Values estimated by a neural network for known or invented materials (not simulated directly):

| crystal | space group | method | ρ_0λ along the best axis [×10⁻¹⁶ Ω m²] |
|---|---|---|---|
| YPd₂Sn₁₀ | Fmmm | ML-r2SCAN | 15.4 |
| Ir₈ZnGe₂ | Immm | ML-r2SCAN | 12.6 |
| platinum dibismuthide | I4/mcm | ML-r2SCAN | 15.3 |
| Hf4Ga6Si3Pt26 | Pc | ML-r2SCAN | 22.3 |
| Sc3Al3Cu2Ge2Te6 | P1 | ML-r2SCAN+rVV10 | 74 |
| TaV₃C | Pnma | ML-r2SCAN | 10.0 |
| LaAu₄Ag₂ | Cmmm | ML-r2SCAN | 12.6 |
| Ir₇Pt₂ | P3̄1m | ML-r2SCAN | 4.85 |
| Ag₆Au₅Fe | Immm | ML-r2SCAN | 11.3 |
| Y₆Ir₅Zn | Immm | ML-r2SCAN | 16.3 |
| Ag₄InGaN₂ | P6̄m2 | ML-r2SCAN | 15.0 |
| Sc₅MgZr₄ | P4/mmm | ML-r2SCAN | 13.3 |